Surrogate-model predictions

ML-estimated r2SCAN+rVV10 run on In(101) coating on Ti-terminated Ti2GaC(0001) (211 MAX structure) (remark: this method has passed no lab check, and failed one on pairs that react) finished: ideal work of separation (W_sep) = 3.19 J/m²
ML-estimated r2SCAN+rVV10 run on cubic Ag(110)/cubic KBr(100) interface (remark: this method failed a lab check: work of separation) finished: separation work = 0.38 J/m²
ML-estimated r2SCAN+rVV10 run on cubic Cu(110)/tetragonal Zr5Te4(100) interface finished: separation work = 1.11 J/m²
ML-estimated r2SCAN+rVV10 run on cubic YZn(110)/hexagonal Tc(0001) interface finished: separation work = 3.57 J/m²
ML-estimated r2SCAN+rVV10 run on hexagonal Os(0001)/monoclinic MgWO4(110) interface (remark: this method failed a lab check: work of separation) finished: separation work = 1.35 J/m²
ML-estimated r2SCAN+rVV10 run on trigonal NiTe2(0001)/cubic Rb2O(110) interface (remark: this method failed a lab check: work of separation) finished: separation work = 0.57 J/m²
ML-estimated r2SCAN+rVV10 run on cubic LaCd(111)/tetragonal CuAl2(110) interface finished: separation work = 2.3 J/m²
ML-estimated r2SCAN+rVV10 run on orthorhombic Ir2Si(100)/tetragonal CoPt(100) interface finished: separation work = 4.75 J/m²